Output of a DFT surrogate for known or invented materials (not calculations)

## MgCu2(111) contact on AlN(10-10)
ML-r2SCAN+rVV10 with HSE06 band edges results
remark: this method failed a lab check
n-type Schottky barrier: 2.9 eV

## amorphous Sn51Zr44In5 oxide
ML-r2SCAN+rVV10 results
remark: a learned potential made the glass
formation energy: -2.6 eV per atom

## Cu2CdSnS4(001)/MnO2(100) heterojunction
ML-r2SCAN+rVV10 with HSE06 band edges results
barrier height for holes going from Cu2CdSnS4 to MnO2: 1.1 eV

## Mg2Y on ZnO(10-10)
ML-r2SCAN with HSE06 band edges results
remark: this method failed a lab check
n-type Schottky barrier: -0.2 eV

## LaCaRh (space group Pnma)
ML-r2SCAN+rVV10 results
estimated band gap: 0.0 eV

## amorphous Si26As25Te49
ML-r2SCAN with HSE06's shift results
remark: a learned potential made the glass; this method failed a lab check
estimated Tauc gap: 1.0 eV

## amorphous antimony-selenium-sulfur (24 at.% Sb, 33 at.% Se and 43 at.% S)
ML-r2SCAN with HSE06's shift results
remark: a learned potential made the glass; this method failed a lab check
estimated Tauc gap: 1.4 eV

## monolayer MoSSe (S side down) on TiTe2
ML-r2SCAN+rVV10 with HSE06 band edges results
remark: this method failed a lab check
n-type Schottky barrier: 0.6 eV

## MgRhCuIn (space group P-4n2)
ML-DFT-r2SCAN results
E_f: -0.3 eV per atom

## MgAu2SnS4 (space group P2)
ML-r2SCAN+rVV10 results
effective mass of electrons: 0.4 m_0

## V4Hg2C3 (space group P-3m1)
ML-DFT-r2SCAN results
shear elastic modulus: 76 GPa

## C14H13IO3 (space group P-1)
ML-r2SCAN+rVV10 results
effective mass of electrons: 7 m_0

## HfC on InP(110)
ML-DFT-r2SCAN results
interface energy per unit area: 0.7 J m⁻²

## Hf3CTe2 (space group C2/c)
ML-DFT-HSE06 results
estimated band gap: 0.0 eV

## Hf2IrSi5 (space group Pbam)
ML-DFT-r2SCAN results
plasma energy ħω_p: 3.7 eV

## MnCrGa2SbO9 (space group I4mm)
ML-r2SCAN+U results
B_0: 222 GPa